Wherever a method is named below, the value is a machine-learned estimate of what it would give, not a calculation or measurement. Some random noise has been added.

Going by surrogate HSE06, the pair binding energy (energy of the isolated neutral defects minus that of the neutral pair) for the 1NN complex of Re on the Si sublattice with an extra Ag atom between lattice sites in silicon should be about 2.9 eV.
Q: What is the surrogate HSE06 association energy (energy released on pairing, with all species neutral) for the Cu adatom adjacent to La on the Te sublattice in monolayer MoTe2? A: 1.59 eV.
Surrogate HSE06 binding energy (separated minus paired, all defects neutral) for a complex of a single Au atom replacing Ga and a single P atom replacing In at nearest-neighbour separation in InGaAs2: 1.1 eV.
The surrogate r2SCAN data give the segregation energy per atom (most stable interface position minus a position inside the semiconductor) for Bi substituting for Ge sitting between the ZrC film and the Ge(110) surface (remark: an idealized interface) as -1.18 eV.
For reference, the surrogate r2SCAN separation energy per unit area (after relaxation, impurity kept on the side that minimizes the energy) for the interface between Cu(111) and N-ended TaN(10-12) (tungsten carbide structure) containing 1.9 atoms of Ti per square nanometre (remark: not checked against measurements) is about 2.0 J/m².
For the relaxed work of adhesion for Nb(110) on matlockite-type LaOCl(001) with O impurities at 1.2e15 cm⁻² trapped beneath the film (remark: this method failed a lab check: a work of adhesion's change between two substrates), the surrogate r2SCAN+rVV10 value is 0.74 J/m2.
Note on Cd(0001) in contact with B-ended CuAl2-type Ta2B(001) across an interface containing B at 11.0 atoms per nm² (remark: not checked against measurements): interfacial work of separation (both surfaces relaxed, impurity retained by the one that binds it more strongly) with surrogate r2SCAN is 1.2 J/m2.
Next is an overlayer of Ir(111) on ZrO2(101) (tetragonal zirconia structure) with 1.1e15 Si atoms per square centimetre at the buried interface (remark: this method failed a lab check: a work of adhesion's change between two substrates), where surrogate r2SCAN+rVV10 puts the separation energy per unit area (after relaxation, impurity kept on the side that minimizes the energy) at 1.65 J/m².
When the S-on-O substitution adjacent to the H interstitial in anatase TiO2 (remark: all defects neutral) is treated with surrogate HSE06, the defect-defect binding energy is 0.2 eV.
Here the work of separation (relaxed, with the impurity staying on whichever surface gives the lower energy) for the AgMg(110)-on-Si-ended 312 MAX-type Ti3SiC2(0001) interface carrying 7.8 N atoms per square nanometre (remark: this method has passed no lab check, and failed one on pairs that react) is given by surrogate r2SCAN+rVV10 as about 1.49 J/m².
Next is the N_i defect in the first coordination shell of W at a site normally held by Si in SiGe, ordered as zinc blende (the real alloy is random), where surrogate HSE06 puts the association energy (energy released on pairing, with all species neutral) at 2.3 eV.
For the 1NN complex of substitutional Au on the In site with substitutional Ru on the In site in bixbyite In2O3, the defect-pair binding energy (all species neutral, positive for attraction) at the surrogate HSE06 level of theory is -0.30 eV.
